Estimates for ideal, clean interfaces

Crystal & Method & W$_{sep}$ [J m⁻²] \\
\hline
ScB$_{2}$(11-20) [P6/mmm] on Cu$_{6}$Sn$_{5}$(001) [C2/c] & ML-r2SCAN+rVV10 & 3.06 \\